Machine-learning estimates, not calculations

α-V$_{2}$C(110) grown on ferroelectric orthorhombic ZrO$_{2}$(110) by ML-predicted r2SCAN+rVV10 (remark: this method failed a lab check: work of separation) → work of interfacial separation 3.54 J m⁻²
cubic SrTl(110) grown on tetragonal AlInP$_{2}$(100) [zincblende (110)] by ML-predicted r2SCAN+rVV10 (remark: this method failed a lab check: work of separation) → work of interfacial separation 1.55 J m⁻²
cubic YSb(100) grown on tetragonal MoSi$_{2}$(001) by ML-predicted r2SCAN+rVV10 → work of interfacial separation 1.61 J m⁻²
bcc Nb(110) grown on TiSi$_{2}$(021) (Cmcm) by ML-predicted r2SCAN+rVV10 → work of interfacial separation 3.84 J m⁻²
bcc Ta(111) grown on tetragonal TiAl(110) by ML-predicted r2SCAN+rVV10 → work of interfacial separation 3.64 J m⁻²
cubic GaP(100) grown on pyrochlore La$_{2}$Sn$_{2}$O$_{7}$(100) by ML-predicted r2SCAN+rVV10 → work of interfacial separation 3.09 J m⁻²
cubic NdSe(100) grown on orthorhombic Rb$_{2}$P$_{3}$(001) by ML-predicted r2SCAN+rVV10 (remark: this method failed a lab check: work of separation) → work of interfacial separation 0.29 J m⁻²
fcc Ag(110) grown on trigonal SiO$_{2}$(10$\bar{1}$1) by ML-predicted r2SCAN+rVV10 (remark: this method failed a lab check: work of separation) → work of interfacial separation 1.41 J m⁻²
cubic NaCl(110) grown on cubic GaAs(100) by ML-predicted r2SCAN+rVV10 → work of interfacial separation 0.5 J m⁻²
cubic CoAl(110) grown on orthorhombic InGaN$_{2}$(100) [wurtzite (11-20)] by ML-predicted r2SCAN+rVV10 (remark: this method failed a lab check: work of separation) → work of interfacial separation 2.27 J m⁻²
cubic ThN(100) grown on cubic NaCl(110) by ML-predicted r2SCAN+rVV10 (remark: this method failed a lab check: work of separation) → work of interfacial separation 0.53 J m⁻²
hexagonal MgB$_{2}$(0001) grown on CsCl-type YbIn(110) by ML-predicted r2SCAN+rVV10 → work of interfacial separation 3.48 J m⁻²
P-43m Cu3TaSe4(110) on I41/amd TiO2(112) by ML-predicted r2SCAN+rVV10 → work of interfacial separation 0.39 J m⁻²
tetragonal TaMoN(001) grown on hexagonal Dy(10$\bar{1}$0) by ML-predicted r2SCAN+rVV10 → work of interfacial separation 2.28 J m⁻²
trigonal TiTe$_{2}$(0001) grown on anti-ThCr2Si2-type La$_{2}$BiO$_{2}$(103) by ML-predicted r2SCAN+rVV10 → work of interfacial separation 0.68 J m⁻²
L12 VIr$_{3}$(100) grown on orthorhombic CsS(010) by ML-predicted r2SCAN+rVV10 (remark: this method failed a lab check: work of separation) → work of interfacial separation 1.72 J m⁻²
Cd(0001) deposited on Ni$_{2}$B(101) (CuAl2 structure) by ML-predicted r2SCAN+rVV10 (remark: this method has passed no lab check, and failed one on pairs that react) → work of separation (WoS) 2.48 J m⁻²
orthorhombic Mo$_{2}$C(101) grown on orthorhombic FeSe$_{2}$(001) by ML-predicted r2SCAN+rVV10 (remark: this method failed a lab check: work of separation) → work of interfacial separation 2.82 J m⁻²
tetragonal AlGaAs$_{2}$(100) [zincblende (110)] grown on rhombohedral B(11$\bar{2}$0) by ML-predicted r2SCAN+rVV10 → work of interfacial separation 1.63 J m⁻²
cubic NiMnSb(111) grown on orthorhombic ZrSi(010) by ML-predicted r2SCAN+rVV10 → work of interfacial separation 2.74 J m⁻²
cubic RhSi(100) grown on trigonal CdAs$_{2}$O$_{6}$(10$\bar{1}$0) by ML-predicted r2SCAN+rVV10 (remark: this method failed a lab check: work of separation) → work of interfacial separation 2.78 J m⁻²
orthorhombic SrSn(010) grown on hexagonal InN(11$\bar{2}$0) by ML-predicted r2SCAN+rVV10 (remark: this method failed a lab check: work of separation) → work of interfacial separation 1.12 J m⁻²
hexagonal LaZn$_{5}$(11$\bar{2}$1) grown on delafossite PtCoO$_{2}$(0001) by ML-predicted r2SCAN+rVV10 → work of interfacial separation 4.89 J m⁻²
Fm-3m Co2MnSi(110) on Im-3m Cs(110) by ML-predicted r2SCAN+rVV10 → work of interfacial separation 0.98 J m⁻²